crystal; method; remark; hole barrier [eV]
SiGe(110) with an IrSn2 overlayer; ML-r2SCAN with HSE06 band edges; this method failed a lab check; 0.2
LaCu2 on AlSb(110); ML-r2SCAN with HSE06 band edges; this method failed a lab check; 0.8
Nb3Pb on O-terminated diamond(001); ML-r2SCAN with HSE06 band edges; this method failed a lab check; 2.0
3C-SiC(100) with an IrSn overlayer; ML-r2SCAN with HSE06 band edges; this method failed a lab check; 1.5